# ML estimates for known or invented materials (not calculations)

HfInS5Sc (No. 109) by ML-HSE → predicted bandgap energy 1.75 eV